Surrogate-model predictions

crystal  space group  system  method  remark  result
4H-SiC  P63mc  Al on C's site next to interstitial N  ML-DFT-HSE06  -  binding energy of the complex (Al_C^0 + N_i^+ → (Al_C–N_i)^+, positive if bound) 1.69 eV
cuprite cuprous oxide  -  defect pair of the nickel interstitial and a sodium substitutional on copper  ML-estimated DFT-HSE06  shallow levels aren't counted  (+/0) charge transition level above the VBM 0.91 eV
zinc-blende cadmium telluride  F-43m  defect pair of the chlorine interstitial and an iodine substitutional on tellurium  surrogate DFT-HSE06  shallow levels aren't counted  (2+/0) charge transition level below the CBM 1.28 eV
α-quartz SiO2  P3221  Lu on Si's site next to N on O's site  ML-DFT-HSE06  shallow levels aren't counted  (2+/+) charge transition level above the VBM 1.18 eV
ferroelectric orthorhombic hafnium oxide  -  defect pair of the iron interstitial and a carbon substitutional on oxygen  surrogate DFT-HSE06  -  binding energy of the complex (C_O^0 + Fe_i^+ → (C_O–Fe_i)^+, positive if bound) 1.69 eV
rutile (titanium dioxide)  -  defect pair of the carbon interstitial and a gallium substitutional on titanium  ML-predicted DFT-HSE06  -  binding energy of the complex (Ga_Ti^- + C_i^- → (Ga_Ti–C_i)^2-, positive if bound) 0.19 eV
tetragonal zirconia  P4_2/nmc  interstitial ruthenium (Ru_i) diffusion, +4 charge state  ML-predicted DFT-r2SCAN  -  migration barrier 2.71 eV
cubic zinc telluride  F-43m  defect pair of the lithium interstitial and a magnesium substitutional on zinc  surrogate DFT-HSE06  -  binding energy of the complex (Mg_Zn^0 + Li_i^+ → (Mg_Zn–Li_i)^+, positive if bound) 0.06 eV